README: all listed values are machine-learned estimates of what the stated method would give and should not be cited as calculations or measurements. Some random noise has been added.

Going by ML-estimated r2SCAN, the best-site segregation energy (interface minus semiconductor interior) for interstitial Ru sitting between the GdSi film and the SiGe(001) surface (remark: an idealized interface) should be about -3.9 eV.
Here the interface segregation energy for the VSi2/Ge(001) interface with Nb at an interstitial site (remark: an idealized interface) is given by ML-estimated r2SCAN as -3.8 eV.
According to ML-estimated r2SCAN, the interface segregation energy (lowest-energy interface site minus semiconductor bulk site) for interstitial Sc at the buried interface of W-covered Si(110) (remark: an idealized interface) equals -2.74 eV.
For substitutional Se on the Si site located at the Si(111)/W boundary (remark: an idealized interface), we find the ML-estimated r2SCAN interfacial dopant segregation energy to be -1.6 eV.
Question: For the Mo_i defect located at the Si(001)/TiSe boundary (remark: an idealized interface), what is the energy of segregation (dopant at the optimal interface site minus dopant in the semiconductor) in ML-estimated r2SCAN? Answer: -1.3 eV.
As for interstitial Mn at the interface of Ge(111) with an overlayer of Zr2Si (relaxed from COD 2310931) (remark: an idealized interface), the best-site segregation energy with ML-estimated r2SCAN comes out at -2.74 eV.
The ML-estimated r2SCAN number for the segregation energy per atom (most stable interface position minus a position inside the semiconductor) of Ga (α-gallium) on Si(001) with an extra Zr atom between lattice sites at the interface (remark: an idealized interface) is -2.54 eV.
For the segregation energy (negative when the best interface site is more stable than a site inside the semiconductor) for the Au_i defect at the Os/Ge(111) interface (remark: an idealized interface), the ML-estimated r2SCAN value is -2.0 eV.
Note on a single W interstitial at the junction of PtZn (relaxed from COD 1522602) and SiGe(110) (remark: an idealized interface): interfacial segregation energy (energy at the preferred interface site, taking the semiconductor interior as zero) with ML-estimated r2SCAN is -1.5 eV.
For Zn on a host lattice site sitting between the La film and the SiGe(110) surface (remark: an idealized interface), we find the ML-estimated r2SCAN segregation energy (negative when the best interface site is more stable than a site inside the semiconductor) to be -1.0 eV.
The ML-estimated r2SCAN value of the interface segregation energy for the Sn-on-Si substitution at the SiGe(001) face beneath a layer of Ta5Si3 (remark: an idealized interface) is about -0.5 eV.
The segregation energy (energy change on moving the dopant from inside the semiconductor to its most stable interface site) obtained with ML-estimated r2SCAN for Sc at an interstitial site at the buried interface of Yb-covered SiGe(001) (remark: an idealized interface) is about -1.4 eV.
